Sb3Mn4O12(NO3) (P312); ML-r2SCAN+U+rVV10; in-plane (ab) hole effective mass 5.0 m₀
CoGaSi3S8 (R3m); ML-r2SCAN; in-plane (ab) hole effective mass 2.18 m₀
Sr6SmTa3Cr3NiO21 (I4/m); ML-r2SCAN+U; in-plane (ab) hole effective mass 6.2 m₀
Ba2Ca2Cu3HgO8 (P4/mmm); ML-r2SCAN; in-plane (ab) hole effective mass 0.308 m₀
Rb3Li2PtF9 (P-3m1); ML-r2SCAN; in-plane (ab) hole effective mass 9.5 m₀
Ta2Co2InSb (P-4m2); ML-r2SCAN+rVV10; in-plane (ab) hole effective mass 0.66 m₀
La3ScSe6 (R-3); ML-r2SCAN+rVV10; in-plane (ab) hole effective mass 2.11 m₀
NiReCl6 (R-3); ML-r2SCAN; in-plane (ab) hole effective mass 4.1 m₀
ZnInSbTe (R3m); ML-r2SCAN+rVV10; in-plane (ab) hole effective mass 0.292 m₀
Na3CsTl2H6 (P-3m1); ML-r2SCAN; in-plane (ab) hole effective mass 0.83 m₀
K3La3US8 (R-3m); ML-r2SCAN+rVV10; in-plane (ab) hole effective mass 6.2 m₀
K2Ga2P2O7 (P-3m1); ML-r2SCAN; in-plane (ab) hole effective mass 6.5 m₀
KPTeO6 (P312); ML-r2SCAN; in-plane (ab) hole effective mass 10.6 m₀
Ba5O(SnO4)3 (P63/m); ML-r2SCAN; in-plane (ab) hole effective mass 10.5 m₀
Sr4SeTe3 (P4/mmm); ML-r2SCAN; in-plane (ab) hole effective mass 0.53 m₀
Cs4NaF5 (I4/m); ML-r2SCAN; in-plane (ab) hole effective mass 5.5 m₀